ML-evGW0 gives SnZnLi$_{2}$S$_{4}$ (I$\bar{4}$2m) an estimated electronic band gap of 3.85 eV.
ML-HSE06 hybrid DFT predicts that Ga$_{2}$Te$_{3}$ (R$\bar{3}$) has an estimated electronic band gap of 1.03 eV.